Within ML-r2SCAN+rVV10, CaPbZnWO6 (Pc) is found to have a Young's modulus of 135 GPa.

Within ML-r2SCAN+U, CuCeMnCrO6 (P21) is found to have a Young's modulus of 206 GPa.